Properties predicted by machine learning for real and hypothetical materials.

[an ML model of a dielectric-dependent hybrid with spin–orbit coupling] β-(AlxGa1−x)2O3 (x = 0.375)/β-AlGaO3, pseudomorphic on β-Al2O3(001) (remark: this method failed a lab check): conduction band offset Ec(β-AlGaO3) − Ec(β-Al0.75Ga1.25O3) = 0.30 eV
[an ML model of a dielectric-dependent hybrid with spin–orbit coupling] BaSn0.25Ti0.75O3/BaTiO3 on K0.5Na0.5TaO3(001) (remark: this method failed a lab check): conduction band offset Ec(BaTiO3) − Ec(BaSn0.25Ti0.75O3) = 0.00 eV
[an ML model of a dielectric-dependent hybrid with spin–orbit coupling] β-AlInxGa1−xO3 (x = 0.25)/β-Al1.5In0.25Ga0.25O3, pseudomorphic on β-Al0.5Ga1.5O3(−201) (remark: this method failed a lab check): conduction band offset Ec(β-Al1.5In0.25Ga0.25O3) − Ec(β-AlIn0.25Ga0.75O3) = 0.38 eV
[an ML model of a dielectric-dependent hybrid with spin–orbit coupling] AgTaO3/PbSnO3, pseudomorphic on AgNbO3(001) (remark: this method failed a lab check): conduction band offset Ec(PbSnO3) − Ec(AgTaO3) = -0.14 eV
[an ML model of a dielectric-dependent hybrid with spin–orbit coupling] SrZrxSn1−xO3 (x = 0.5)/Sr0.5Ca0.5Zr0.5Hf0.5O3, pseudomorphic on BaZr0.5Sn0.5O3(001) (remark: this method failed a lab check): conduction band offset Ec(Sr0.5Ca0.5Zr0.5Hf0.5O3) − Ec(SrZr0.5Sn0.5O3) = -0.32 eV
[an ML model of a dielectric-dependent hybrid with spin–orbit coupling] KTaxNb1−xO3 (x = 0.25)/CaZrO3, pseudomorphic on Ba0.5Pb0.5Hf0.25Sn0.75O3(001) (remark: this method failed a lab check): conduction band offset Ec(CaZrO3) − Ec(KTa0.25Nb0.75O3) = 2.54 eV
[an ML model of a dielectric-dependent hybrid with spin–orbit coupling] SrSnxTi1−xO3 (x = 0.75)/SrSnO3, pseudomorphic on Ba0.5Ca0.5Zr0.75Ti0.25O3(001) (remark: this method failed a lab check): conduction band offset Ec(SrSnO3) − Ec(SrSn0.75Ti0.25O3) = -1.05 eV
[an ML model of a dielectric-dependent hybrid with spin–orbit coupling] KxAg1−xTaO3 (x = 0.5)/PbZrxGe1−xO3 (x = 0.25), pseudomorphic on SrHf0.5Sn0.5O3(001) (remark: this method failed a lab check): conduction band offset Ec(PbZr0.25Ge0.75O3) − Ec(K0.5Ag0.5TaO3) = 0.04 eV